Surrogate-model predictions

Formula	Symmetry	Case	Theory	Remark	Result
θ-Al2O3	-	Mo on Al's site next to Si on Al's site	ML-estimated HSE06	shallow levels aren't counted	position of the +2/+1 level above the VBM 3.24 eV
wurtzite GaN	P63mc	Se at a site normally held by N directly beside Nb occupying one Ga site	surrogate HSE06	shallow levels aren't counted	E(+3/+2) − E_VBM 1.39 eV
polar orthorhombic HfO2	-	W_Hf substitutional defect in the first coordination shell of Si at a site normally held by Hf	surrogate HSE06	shallow levels aren't counted	-3/-4 level relative to the VBM 5.34 eV
4H-SiC	-	B_C-Cr_C pair	ML-predicted HSE06	shallow levels aren't counted	transition level for +2/+1 relative to the VBM 0.07 eV
C	Fd-3m	1NN complex of an interstitial Cl atom with O on the C sublattice	surrogate HSE06	shallow levels aren't counted	ε(0/-1) − E_V 3.28 eV